Machine-learning estimates, not calculations

compound; functional; work of separation [J/m^2]
I4/mmm TiGa3(001) on a P6/mmm TiB2(0001) substrate; ML-estimated r2SCAN+rVV10; 4.83
P-3m1 BaMg2Sb2(0001) on a F-43m ZnSe(111)B substrate; ML-estimated r2SCAN+rVV10; 1.16